Estimates for ideal, clean interfaces

V2AlC(0001) with a Ru5Si3(010) overlayer / estimated r²SCAN+rVV10 / W_sep: 5.5 J/m^2
ZrNi3(0001) with a VP(10-10) overlayer / estimated r²SCAN+rVV10 / W_sep: 3.5 J/m^2
Fm-3m BaTe(100) on P63mc ZnO(10-10) / estimated r²SCAN+rVV10 / W_sep: 1.4 J/m^2
interface between Sb(0001) and MoSi2(101) / estimated r²SCAN+rVV10 (remark: this method has passed no lab check, and failed one on pairs that react) / W_sep: 1.2 J/m^2
interface between Os(0001) and TiAl-terminated Ti3AlC(001) / estimated r²SCAN+rVV10 (remark: this method has passed no lab check, and failed one on pairs that react) / W_sep: 4.5 J/m^2
Ag2SeO4(111) with a Fe3Al2Si4(021) overlayer / estimated r²SCAN+rVV10 (remark: this method failed a lab check: work of separation) / W_sep: 2.1 J/m^2
P63/mmc Nb2AlC(0001) on F-43m GaAs(111)A / estimated r²SCAN+rVV10 (remark: this method failed a lab check: work of separation) / W_sep: 2.9 J/m^2
SnO(001) with a polar orthorhombic ZrO2(100) overlayer / estimated r²SCAN+rVV10 / W_sep: 0.3 J/m^2
interface between Cu3Au(111) and TaC(110) / estimated r²SCAN+rVV10 (remark: this method has passed no lab check, and failed one on pairs that react) / W_sep: 3.6 J/m^2
Si(111) with a CuScO2(10-10) overlayer / estimated r²SCAN+rVV10 / W_sep: 1.7 J/m^2
YIr2(111) with a W2C(010) overlayer / estimated r²SCAN+rVV10 / W_sep: 4.4 J/m^2
Mo5Si3(110) with a MoC(11-20) overlayer / estimated r²SCAN+rVV10 / W_sep: 4.4 J/m^2